# ML estimates for known or invented materials (not first-principles results)

With ML-r2SCAN, we obtain for K2NaTlO3 (P21/c) a bulk modulus K of 40.9 GPa.

With ML-r2SCAN, we obtain for the Ni₂AlAg(100) surface (No. 225) a surface energy γ of 1.71 J m⁻².

With ML-r2SCAN, we obtain for Fe₀.₆₈B₀.₂₁Ba₀.₁₁ metallic glass (remark: a learned potential made the glass; the modulus is about 15% above a fully relaxed glass's) a modulus of elasticity in tension of 88 GPa.

Calculations on Rb₅BrCl₄ (No. 12) with ML-r²SCAN+rVV10 yield a hole mass of 4.1 m₀.